a-B₀.₆₃Si₀.₃₇O₁.₁₂N₀.₃₇ by ML-r²SCAN+rVV10 (remark: a learned potential made the glass) -> mass density 2.09 g/cc
Ca₂ZnPd in Cmcm, no. 63 by ML-DFT (r2SCAN) -> estimated VBM–CBM gap 0.00 eV
PdAg2Au in I4/mmm by ML-DFT (r2SCAN) -> plasma frequency 7.00 eV
gadolinium oxide(101̄0) surface in P6₃mc, no. 186 by ML-r²SCAN+U -> VBM depth below vacuum 5.14 eV
Ca₆Sn₂NF in Fm3̄m, no. 225 by ML-DFT (r2SCAN) -> high-frequency dielectric constant 14.4
P63/mmc Mg(10-10) on Cmcm CaSO4(001) by ML-r²SCAN+rVV10 (remark: this method failed a lab check) -> work of separation 0.32 J/m^2
amorphous SiO2/HfO2 with an oxide layer of 75% W and 25% Sn by ML-DFT (r2SCAN) (remark: a learned potential made the glass; this method failed a lab check; the HfO2 is largely crystalline) -> shift in threshold voltage -0.245 V
SrCaSbF in P4/nmm, Ca vacancy, in the growth that favours it most by ML-r²SCAN with HSE06 band edges (remark: further charges may be stable) -> formation energy for E_F in the middle of the band gap 1.01 eV
magnesium indium sulfide in P1̄, no. 2 by ML-hybrid DFT (HSE06) -> estimated VBM–CBM gap 2.54 eV
a-SiO₂/ScO_x/a-HfO₂ (10.9×10¹⁴ Sc atoms/cm² in the interlayer) by ML-DFT (r2SCAN) (remark: a learned potential made the glass; this method failed a lab check; the HfO2 is largely crystalline) -> shift in threshold voltage -0.118 V
Ba₂SnO₄ (001) grown on BaO₂ (001) by ML-r²SCAN+rVV10 with HSE06 band edges -> hole barrier from Ba₂SnO₄ into BaO₂ 0.12 eV
BaMn₃S₄ in Pa3̄, no. 205 by ML-r²SCAN+rVV10 (remark: without LO-TO splitting) -> highest Γ-point phonon frequency 343 cm-1